Machine-learning estimates, not calculations

surrogate r²SCAN predicts that vacancy-assisted diffusion of substitutional C on O sites in zirconia in P42/nmc (tetragonal, charge state 0) has a migration barrier of 2.23 eV.